{"compound": "In2Zn3Te6", "space_group": "Pmm2", "system": "T = 300 K", "method": "ML-r²SCAN+rVV10", "kL (no isotope scattering) [W/m-K]": 3.7}